These calculated values have been blurred a little, so none is exact.

Question: For AgTa0.25Nb0.75O3/SrSnO3, strained to AgTa0.25Nb0.75O3 (001) (remark: this method failed a lab check: barrier for electrons), what is the conduction band step from AgTa0.25Nb0.75O3 to SrSnO3 in approximate dielectric-dependent hybrid with spin–orbit coupling? Answer: about 1.0 eV.
If you need the (-2/-1) double acceptor level above the valence band for a magnesium dopant on an aluminum site adjacent to a nitrogen dopant on an oxygen site in corundum (Al2O3) (remark: Mg_Al–N_O(-2) is lower with its parts further apart), approximate HSE06 hybrid DFT gives 3.63 eV.
Result for a barium dopant on a hafnium site adjacent to interstitial hydrogen in monoclinic HfO2 (remark: the host may rearrange around Ba_Hf–H_i(+1)), approximate HSE06 hybrid DFT level, metastable (0/+1) donor level below the conduction band: 4.1 eV.
Applied to P substituting for Si on the film side of the interface between Si and amorphous Ti0.50Si0.50 (sample 1, site 9, coordinated by 6 Ti and 3 Si), approximate r²SCAN (VASP, relaxed) gives the E_seg (bulk → site) as about -1.0 eV.
Result for the In0.5Al0.5P/In0.5Ga0.5P(001) heterojunction with an interfacial Te_P defect (impurity sheet density 1.55×10¹⁴ cm⁻²), approximate r2SCAN meta-GGA level, impurity transfer energy from bulk In0.5Ga0.5P to bulk In0.5Al0.5P: 0.14 eV.
[approximate r2SCAN meta-GGA] The E_bind (Be_Si^-1 + vanadium_Si^+1 ⇌ (Be_Si–vanadium_Si)^0, positive means attraction) for a beryllium dopant on a silicon site adjacent to a vanadium dopant on a silicon site in 4H-SiC is about 0.6 eV.
As for a-Ti0.33Si0.67/Si interface model 4 with As_Si in plane 4 (site 1, 4 Si in the first shell), the E_seg (bulk → site) with approximate r²SCAN (VASP, relaxed) comes out at -0.67 eV.
Estimated change in the band discontinuities ΔE_v and ΔE_c (In0.5Ga0.5As minus InP) for bismuth sitting on arsenic or phosphorus sites where the In0.5Ga0.5As layer meets the underlying InP(001) (impurity sheet density 1.43×10¹⁴ cm⁻²) (approximate r2SCAN meta-GGA): about 0.0 eV.
For substitutional germanium adjacent to substitutional oxygen in C (Fd-3m), we find the approximate r2SCAN meta-GGA (+1/+2) double donor level above the valence band to be about 0.05 eV.
Modelling an oxygen–silicon divacancy in zircon (ZrSiO4) (remark: v_O–v_Si can rearrange into a lower defect; v_Si can rearrange into a lower defect) with approximate HSE06 hybrid DFT, one finds that the E_bind (Fermi level at the host's own trapped electron's level, positive means attraction) is -0.45 eV.
Modelling a scandium dopant on a hafnium site adjacent to a strontium dopant on a hafnium site in HfZrO4 (hafnium zirconium oxide) (Pc, chemically ordered alloy) with approximate HSE06 hybrid DFT, one finds that the E_bind (neutral defects, positive means attraction) is 0.37 eV.
The approximate HSE06 with spin–orbit coupling conduction band step from GaSb to Cd0.4375Mg0.5625Se for GaSb/Cd0.4375Mg0.5625Se, strained to GaSb (110) (remark: this method failed a lab check: barrier for electrons) is about 0.06 eV.
Method: approximate r²SCAN+rVV10 with HSE06 band edges; property: valence band step from Ca(OH)2 to Mo0.25W0.75S2; structure: a Ca(OH)2/Mo0.25W0.75S2 van der Waals heterostructure (remark: this method failed a lab check: barrier for holes); value: -0.15 eV.
The short answer is that the approximate HSE06 hybrid DFT (+1/+2) double donor level below the conduction band for substitutional arsenic adjacent to substitutional arsenic in Si is 0.38 eV.
The approximate r²SCAN (VASP, unrelaxed) prediction for the E_seg (bulk → site) of S for Ge in the film (site 1, with 5 Ti and 1 Ge as neighbours) at a contact of amorphous Ti0.50(Si,Ge)0.50 on Si0.5Ge0.5, wide sample 3 is about -2.95 eV.
